55.4Sc2O3·23.2Ta2O5·21.4SiO2 glass | ML-r2SCAN meta-GGA (remark: a learned potential made the glass) | formation energy: -3.30 eV/atom